Machine-learning estimates, not calculations

Ru(10-10) on Fe3O4(100) by surrogate r2SCAN+rVV10 => work of separation 3.55 J/m²
hexagonal NbN(10-11) on Si(111) by surrogate r2SCAN+rVV10 (remark: this method failed a lab check: work of separation) => work of separation 2.99 J/m²